Compound & Symmetry & Functional & Coefficient of direct absorption for 589 nm light [per μm] \\
\hline
C32H16F2O8Ca & P-31m & ML-r²SCAN+rVV10 shifted to the HSE06 gap & 0 \\
KTiAl$_{6}$Si$_{3}$MoO$_{21}$ & Cc & ML-r²SCAN shifted to the HSE06 gap & 0 \\
Mn2O3(SeO3)2 & P21/c & ML-r²SCAN shifted to the HSE06 gap & 0 \\
potassium manganese hydride K$_{3}$Mn$_{2}$H$_{9}$ & R$\bar{3}$c & ML-r²SCAN shifted to the HSE06 gap & 0 \\
potassium lithium hafnium selenide KLiHfSe$_{3}$ & Cmcm & ML-r²SCAN+rVV10 shifted to the HSE06 gap & 2 \\
Ba4Pb2Cd4B14O31 & P1 & ML-r²SCAN shifted to the HSE06 gap & 0 \\
C11F9Cl2NO2 & P-1 & ML-r²SCAN+rVV10 shifted to the HSE06 gap & 0 \\
TlAl(SO$_{4}$)$_{2}$ (thallium aluminum sulfate) & C2/m & ML-r²SCAN shifted to the HSE06 gap & 0 \\